Machine-learning estimates:

ML-r²SCAN+rVV10 predicts that Pd (111)/ilmenite-type ZnTiO3 (10−14) (remark: this method failed a lab check) has an ideal work of separation of 1.24 J m⁻².
ML-r2SCAN gives AuPt16SnCu3Ca6 (F-43m, No. 216) a ΔEf of -0.71 eV/atom.
ML-r2SCAN predicts that the (111) Zn4LaGe3 surface (P4/mmm, No. 123) has a work function of 4.06 eV.
ML-r2SCAN predicts that the (010) VTa2N5 surface (Cmc21, No. 36) has a VBM depth below vacuum of 6.09 eV.